Surrogate-model predictions

crystal, theory, interfacial work of separation [J/m²]
La2Si2O7 (001)/Si3Ge (210) [diamond structure (310)], ML-predicted r2SCAN+rVV10, 1.5
Fm-3m KI(110) on I-42d CdSiAs2(110), ML-predicted r2SCAN+rVV10, 0.3